Machine-learning estimates for materials that may not exist (not calculations).

When KCl in Pm-3m (at 300 K) is calculated with ML-r²SCAN+rVV10, the monoisotopic lattice thermal conductivity is 2.3 W/(m K).
When Te migration by the vacancy mechanism in Na3TaTe4 in Pmn21 (path: the easiest) is calculated with ML-HSE06 on a learned potential's paths, the migration energy barrier is 0.7 eV.
We ran ML-r²SCAN+rVV10 on 2L-Bi<sub>2</sub>PS<sub>2</sub> (remark: this method failed a lab check) and found that its work of separation W<sub>sep</sub> is 0.35 J m⁻².
When MnMg<sub>4</sub>Sn<sub>2</sub> in P4<sub>2</sub>/mnm, #136 is calculated with ML-r2SCAN meta-GGA, the ΔE<sub>f</sub> is -0.1 eV atom⁻¹.